## orthorhombic MgSc3F9 (space group C2221)
ML-HSE06 hybrid DFT results
estimated least direct gap: 1.46 eV

## KLiSrPO4 (space group P1)
ML-HSE06 hybrid DFT results
estimated least direct gap: 4.97 eV

## tetragonal Fr3RuF8 (space group I4/mmm)
ML-HSE06 hybrid DFT results
estimated least direct gap: 3.17 eV

## monoclinic K5SnTaP4 (space group Cc)
ML-r2SCAN+rVV10 results
estimated least direct gap: 1.60 eV

## orthorhombic AlAsS4 (space group Pbcn)
ML-HSE06 hybrid DFT results
estimated least direct gap: 2.57 eV

## triclinic SbCl2F5 (space group P-1)
ML-r2SCAN+rVV10 results
estimated least direct gap: 2.05 eV

## tetragonal CsYCu2F8 (space group I422)
ML-r2SCAN+U results
estimated least direct gap: 3.34 eV

## tetragonal GaIn5S6 (space group P-4)
ML-r2SCAN+rVV10 results
estimated least direct gap: 1.46 eV

## monoclinic Sr3Zn6Si4WO20 (space group C2/m)
ML-r2SCAN meta-GGA results
estimated least direct gap: 3.46 eV

## Ba2LuPaO6 (space group P21/c)
ML-HSE06 hybrid DFT results
estimated least direct gap: 5.23 eV

## rhombohedral NaLiPb2Br6 (space group R3)
ML-r2SCAN+rVV10 results
estimated least direct gap: 3.70 eV

## monoclinic K3Tl2Br5 (space group C2/m)
ML-HSE06 hybrid DFT results
estimated least direct gap: 4.23 eV